A fitted model's guesses:

Formula & Space group & Method & Unscreened plasma frequency [eV] \\
\hline
Co$_{6}$Fe$_{3}$Ga$_{2}$MnCa$_{4}$ & P6$_{3}$mc, No. 186 & ML-DFT-r2SCAN & 2.43 \\
PtIrCo$_{14}$ & P4/mmm, No. 123 & ML-DFT-r2SCAN & 5.41 \\
SrGa2Si2 & P63/mmc & ML-DFT-r2SCAN & 2.66 \\
Nb$_{2}$Cu & P4/mmm, No. 123 & ML-DFT-r2SCAN & 5.78 \\
PdCaSb & Pnma, No. 62 & ML-DFT-r2SCAN & 3.76 \\
Co$_{3}$WCu$_{4}$ & P4/mmm, No. 123 & ML-DFT-r2SCAN & 3.93 \\
Ti2Nb4Cr2InSb & P4/n & ML-DFT-r2SCAN & 2.46 \\
MoVSc$_{3}$ & P2$_{1}$/m, No. 11 & ML-DFT-r2SCAN & 1.76 \\